# Predictions of a model fitted to DFT for real and hypothetical materials

Crystal  Method  Remark  Result
amorphous SiO2-La2O3-Al2O3 (molar ratio 61.1:24.3:14.6)  ML-r2SCAN meta-GGA  a learned potential made the glass  predicted E_g (with band tails) 4.47 eV
amorphous Te56As14S14Se9Si7  ML-r2SCAN+D3  a learned potential made the glass  predicted energy gap excluding band tails 1.15 eV
amorphous Al2O3-La2O3-TiO2-SiO2 (molar ratio 52.8:32.4:9.3:5.6)  ML-r2SCAN meta-GGA  a learned potential made the glass  predicted E_g (with band tails) 3.75 eV
amorphous Al2O3-Ta2O5-SiO2-SrO (molar ratio 57:18.4:15.8:8.8)  ML-HSE06 hybrid DFT  a learned potential made the glass  predicted E_g (with band tails) 5.13 eV
amorphous S76As24  ML-HSE06 hybrid DFT  a learned potential made the glass  predicted energy gap excluding band tails 2.86 eV
amorphous Ta2O5-Y2O3-SiO2 (molar ratio 58.9:19.6:21.4)  ML-HSE06 hybrid DFT  a learned potential made the glass  predicted E_g (with band tails) 4.80 eV
amorphous Se43Ge37Sb20  ML-HSE06 hybrid DFT  a learned potential made the glass  predicted energy gap excluding band tails 1.53 eV
amorphous Si0.57Al0.37Y0.06O1.3N0.32  ML-r2SCAN meta-GGA  a learned potential made the glass  predicted E_g (with band tails) 3.72 eV
amorphous Si59Al27Y14 oxide  ML-HSE06 hybrid DFT  a learned potential made the glass  predicted E_g (with band tails) 5.80 eV
amorphous S96Al4 oxide  ML-r2SCAN meta-GGA  a learned potential made the glass  predicted E_g (with band tails) 4.05 eV
amorphous S56Sb19Se16As9  ML-r2SCAN+D3  a learned potential made the glass  predicted energy gap excluding band tails 1.47 eV
amorphous Al2O3-GeO2-MgO (molar ratio 32.5:58.3:9.3)  ML-r2SCAN meta-GGA  a learned potential made the glass  predicted E_g (with band tails) 3.67 eV